compound & space group & theory & vacuum work function [eV] \\
\hline
Mg$_{2}$CuIn(10$\bar{1}$0) surface & P6$_{3}$/mmc & ML-r²SCAN & 3.95 \\